- SmRh(100) [Pm-3m]/Na(110) [Im-3m]: ML-r²SCAN+rVV10 shortest interatomic distance across the interface 2.77 Å